rhombohedral AgNbScLi2O6 (space group R-3c, No. 167) by ML-DFT (r2SCAN) -> wavenumber of the most intense infrared band 321 cm-1
orthorhombic Cu4Te2OS5 (space group Amm2, No. 38) by ML-r²SCAN+rVV10 -> predicted energy gap including spin-orbit interaction 0.0 eV